Estimated by a model fitted to DFT

| Formula | Theory | Remark | Work of separation [J/m²] |
|---|---|---|---|
| SrHg(111) [Pm-3m] on Co<sub>2</sub>MnGe(100) [Fm-3m] | surrogate r2SCAN+rVV10 | - | 2.44 |
| Zr<sub>3</sub>AlN(001) [Cmcm] on AgScO<sub>2</sub>(0001) [R-3m] | surrogate r2SCAN+rVV10 | this method failed a lab check: work of separation | 2.53 |
| NiTiO<sub>3</sub>(0001) [R-3] on ZrS<sub>2</sub>(0001) [P-3m1] | surrogate r2SCAN+rVV10 | - | 0.76 |
| Ir<sub>3</sub>Si(001) [I4/mcm] on LiC(011) [Immm] | surrogate r2SCAN+rVV10 | this method failed a lab check: work of separation | 2.59 |